Machine-learning estimates, not calculations

Within ML-estimated r2SCAN+rVV10, Ti(0001) (P6₃/mmc) grown on Na(110) (Im3̄m) is found to have a work of separation of 1.3 J/m².
Ba₃Nb₂O₈(0001) (R3̄m) grown on MgGeP₂(100) (I4̄2d) was studied in ML-estimated r2SCAN+rVV10, where its work of separation equals 0.3 J/m².
Ir(100) (Fm3̄m) grown on Na₂HgO₂(001) (I4/mmm) was studied in ML-estimated r2SCAN+rVV10 (remark: this method failed a lab check: work of separation), where its work of separation equals 0.6 J/m².
the Al(111)/PbF₂(110) interface was studied in ML-estimated r2SCAN+rVV10 (remark: this method failed a lab check: a work of adhesion's change between two substrates), where its work of separation equals 0.8 J/m².
Within ML-estimated r2SCAN+rVV10, Co₂FeAl(110) (Fm3̄m) grown on V₈N(110) (P4₂/mnm) is found to have a work of separation of 4.5 J/m².
Hf₃Si₂(110) (P4/mbm) grown on Mo₃Ga(110) (Pm3̄n) was studied in ML-estimated r2SCAN+rVV10, where its work of separation equals 5.1 J/m².
NiSi(001) (Pnma) grown on HgF₂(111) (Fm3̄m) was studied in ML-estimated r2SCAN+rVV10 (remark: this method failed a lab check: work of separation), where its work of separation equals 2.8 J/m².
Within ML-estimated r2SCAN+rVV10, Fe₃Al₂Si₄(010) (Cmcm) grown on TaO₂(100) (P4₂/mnm) is found to have a work of separation of 1.5 J/m².
Within ML-estimated r2SCAN+rVV10, Fd-3m Bi2Ir2O7(111) on P3121 IrGe4(0001) is found to have a work of separation of 2.1 J/m².
InSe(0001) (R3m) grown on InS(101) (Pnnm) was studied in ML-estimated r2SCAN+rVV10, where its work of separation equals 0.3 J/m².
Within ML-estimated r2SCAN+rVV10, CuAu(001) (P4/mmm) grown on Nb₂B₃(111) (Cmcm) is found to have a work of separation of 3.5 J/m².
Within ML-estimated r2SCAN+rVV10, SrTl(110) (Pm3̄m) grown on TaO₂(110) (P4₂/mnm) is found to have a work of separation of 1.5 J/m².
Within ML-estimated r2SCAN+rVV10, Im-3m Fe(100) on Pn-3m SiC2N4(100) (remark: this method failed a lab check: work of separation) is found to have a work of separation of 1.7 J/m².
LiTl(111) (Pm3̄m) grown on LiZn(110) (Fd3̄m) was studied in ML-estimated r2SCAN+rVV10, where its work of separation equals 1.4 J/m².
Within ML-estimated r2SCAN+rVV10, ThN(100) (Fm3̄m) grown on Na(110) (Im3̄m) is found to have a work of separation of 0.5 J/m².
TaO₂(100) (P4₂/mnm) grown on LaCu₂(0001) (P6/mmm) was studied in ML-estimated r2SCAN+rVV10, where its work of separation equals 1.5 J/m².
Within ML-estimated r2SCAN+rVV10, MnPt(001) (P4/mmm) grown on Bi₂GeO₅(100) (Cmc2₁) (remark: this method failed a lab check: work of separation) is found to have a work of separation of 2.5 J/m².
V₃Sn(110) (Pm3̄n) grown on Pb(110) (Fm3̄m) was studied in ML-estimated r2SCAN+rVV10, where its work of separation equals 3 J/m².
HfSiS(001) (P4/nmm) grown on RbCaF₃(110) (Pm3̄m) was studied in ML-estimated r2SCAN+rVV10 (remark: this method failed a lab check: work of separation), where its work of separation equals 0.6 J/m².
Within ML-estimated r2SCAN+rVV10, Mo₂C(101) (Pbcn) grown on Nb₃Se₄(112̄0) (P6₃/m) is found to have a work of separation of 2.2 J/m².
Sr₂Nb₂O₇(010) (Cmc2₁) grown on K₂PtCl₆(110) (Fm3̄m) was studied in ML-estimated r2SCAN+rVV10, where its work of separation equals 0.3 J/m².
Fm-3m Yb(111) on Im-3m K(111) was studied in ML-estimated r2SCAN+rVV10, where its work of separation equals 0.6 J/m².
LuIr₂(100) (Fd3̄m) grown on NaCl(100) (Fm3̄m) was studied in ML-estimated r2SCAN+rVV10 (remark: this method failed a lab check: work of separation), where its work of separation equals 0.6 J/m².
the Al(111)/Ta₂C(0001) interface was studied in ML-estimated r2SCAN+rVV10 (remark: this method has passed no lab check, and failed one on pairs that react), where its work of separation equals 4 J/m².
Pd₁₃Te₃(100) (Fd3̄m) grown on PbSe(100) (Fm3̄m) was studied in ML-estimated r2SCAN+rVV10 (remark: this method failed a lab check: work of separation), where its work of separation equals 1.5 J/m².
TbTe(100) (Fm3̄m) grown on Na₂HgO₂(110) (I4/mmm) was studied in ML-estimated r2SCAN+rVV10 (remark: this method failed a lab check: work of separation), where its work of separation equals 1.1 J/m².
Ba(110) on Si2N2O(010) (sinoite structure) was studied in ML-estimated r2SCAN+rVV10 (remark: this method failed its lab check), where its work of separation equals 2.2 J/m².
Within ML-estimated r2SCAN+rVV10, PdTe₂(0001) (P3̄m1) grown on GaGeTe(0001) (R3̄m) (remark: this method failed a lab check: work of separation) is found to have a work of separation of 0.4 J/m².
PtIn₂(111) (Fm3̄m) grown on SrAg₅(101̄0) (P6/mmm) was studied in ML-estimated r2SCAN+rVV10, where its work of separation equals 1.6 J/m².
P-3m1 MgAl2C2(0001) on P42/m La2Pd2O5(100) was studied in ML-estimated r2SCAN+rVV10, where its work of separation equals 1.3 J/m².
NbPd₃(001) (I4/mmm) grown on La₂O₂Se(011̄1) (P3̄m1) was studied in ML-estimated r2SCAN+rVV10 (remark: this method failed a lab check: work of separation), where its work of separation equals 2.1 J/m².
CoGe(110) (C2/m) grown on CuAl₂(110) (I4/mcm) was studied in ML-estimated r2SCAN+rVV10, where its work of separation equals 3.3 J/m².